Estimated by a model fitted to DFT

Within estimated HSE06, iron at a zirconium site paired with a N_O substitution in baddeleyite (ZrO2) is found to have a binding energy of the complex formed via Fe_Zr(-1) + N_O(+3) → Fe_Zr–N_O(+2) of 1.96 eV.

Within ML-predicted HSE06, the Cu_i defect with an extra Cu atom between lattice sites as its nearest neighbour in zinc-blende SiGe (an ordered alloy) is found to have a binding energy of the neutral pair of 1.06 eV.

Ge on Zn's site next to interstitial vanadium (V, which isn't a vacancy) in zinc-blende ZnS [F-43m] was studied in surrogate HSE06 hybrid DFT, where its pair binding energy (positive if bound) for neutral defects equals 0.82 eV.

Within surrogate HSE06, Pt at a Si site paired with a N interstitial in 4H-SiC is found to have an energy gain upon Pt_Si(0) + N_i(0) → Pt_Si–N_i(0) of 1.5 eV.

Within ML-HSE06, interstitial Co beside a vacancy on the Hf site in monoclinic HfO2 [P21/c] is found to have a defect-pair binding energy for v_Hf(-4) + Co_i(+1) → v_Hf–Co_i(-3) of 2.9 eV.

Within ML-HSE06, substitutional Ge on the Si sublattice next to a Zn_Si substitution in α-quartz SiO2 is found to have an energy released by the reaction Ge_Si(0) + Zn_Si(-2) → Ge_Si–Zn_Si(-2) of 0.06 eV.

Within ML-estimated HSE06, the Ge_Ga substitutional defect adjacent to an extra Cr atom between lattice sites in wurtzite GaN is found to have a binding energy of the +1 complex of 0.2 eV.

A complex of a C_Ge substitution and an extra, interstitial Be atom in germanium was studied in estimated HSE06, where its binding energy evaluated at the conduction band's bottom equals 0.95 eV.

Arsenic on the silicon site paired with an extra, interstitial iron atom in Si-I was studied in ML-HSE06, where its charge-conserving binding energy for As_Si(+1) + Fe_i(0) + e⁻ → As_Si–Fe_i(0) equals 0.09 eV.

Within ML-HSE06, the V_O-Li_i complex in bixbyite In2O3 [Ia-3] is found to have an energy released by the reaction v_O(+2) + Li_i(+1) → v_O–Li_i(+3) of -0.63 eV.

Within ML-HSE06, one Ca atom in place of a host La atom as a nearest neighbour of a single Ca atom replacing La in hexagonal La2O3 is found to have a binding energy with the Fermi level at the conduction band's bottom of -0.08 eV.

W replacing an Al atom beside an As_Al substitution in wurtzite AlN was studied in ML-estimated HSE06, where its Fermi-level-dependent binding energy at the valence band's top equals -2.77 eV.